README: all listed values are machine-learned estimates of what the stated method would give and should not be cited as calculations or measurements. Some random noise has been added.

Next is the nearest-neighbour configuration of a single F atom replacing Ge and the vanadium-on-Si substitution in SiGe (F-43m), where surrogate HSE06 puts the defect-pair binding energy (all species neutral, positive for attraction) at 2.32 eV.
Note on a single B atom replacing Ga and a single Pd interstitial side by side in Ga2O3 (C2/m): pairing energy (isolated neutral defects minus neutral pair, positive if bound) with surrogate HSE06 is 1.0 eV.
Next is the 1NN complex of a single Nb interstitial with the Li_i defect in SiGe, where surrogate HSE06 puts the defect binding energy (pair and separate parts all uncharged, positive means bound) at 1.0 eV.
When substitutional S where amorphous Dy2O3 meets SiGe(001) (remark: an idealized interface; a learned potential made the glass) is treated with surrogate r2SCAN, the segregation energy is about -1.50 eV.
For the bulk-to-interface segregation energy of S on the Ge sublattice at the interface of Ge(110) with an overlayer of Lu3Si5 (remark: an idealized interface), surrogate r2SCAN yields -2.5 eV.
Applied to a defect pair in ZnO with As at a site normally held by Zn next to one H atom in an interstitial position, surrogate HSE06 gives the neutral-pair binding energy (positive when the pair is more stable than its separate neutral parts) as 1.7 eV.
With exchange and correlation described by surrogate r2SCAN+rVV10, the relaxed work of adhesion for the interface between Cd(0001) and B-ended aluminium diboride-type AlB2(0001) containing Cl at 0.14 monolayer coverage (remark: this method has passed no lab check, and failed one on pairs that react) is about 1.2 J/m².
The pairwise binding energy obtained with surrogate HSE06 for a pair of adjacent defects in LaAlO3 (R-3c) comprising substitutional N on the O site and Mo at an interstitial site (remark: all defects neutral) is 4.2 eV.
Using surrogate HSE06, we find that the pairing energy (isolated neutral defects minus neutral pair, positive if bound) for the first-neighbour pair formed by an extra F atom between lattice sites and one Nb atom in an interstitial position in germanium is about 1.41 eV.
For a system consisting of Zn(0001) bonded to anti-CdI2-type Ta2C(01-12) with F impurities at 1.2e15 cm⁻² in between (remark: this method has passed no lab check, and failed one on pairs that react), the surrogate r2SCAN+rVV10 relaxed separation work (lower of the values for leaving the impurity on the film or on the substrate) is about 0.6 J/m².
Note that the surrogate r2SCAN dopant segregation energy (positive if the dopant prefers the semiconductor interior to every interface site) for the Si_Ge substitutional defect sitting between the Nb3Ge film and the Ge(111) surface (remark: an idealized interface) is -0.8 eV.
Note that the surrogate HSE06 binding energy (energy released when two neutral defects form a neutral pair) for SiGe, ordered as zinc blende (the real alloy is random) with the Ru-on-Ge substitution sitting right next to the B_i defect is 2.2 eV.
Applied to HfO2 (Pca21) containing the Hf vacancy and Nb on the Hf sublattice as nearest neighbours, surrogate HSE06 gives the binding energy (cost of moving the two defects far apart, all species neutral) as about 4.4 eV.
